* Au₇Pt₂Bi₂ in Imm2: ML-DFT-r2SCAN predicted band gap 0.00 eV